# Values estimated by a neural network for known or invented materials (not calculations)

We ran ML-r2SCAN+rVV10 with HSE06 band edges on a HfSi(210) (Pnma) contact on CuGaO2(01-12) (R-3m) (remark: this method failed a lab check) and found that its electron injection barrier is 0.84 eV.

We ran ML-r2SCAN+rVV10 with HSE06 band edges on a Nb3Se4(10-10) (P63/m) contact on BaBiO3(111) (C2/m) (remark: this method failed a lab check) and found that its electron injection barrier is -0.26 eV.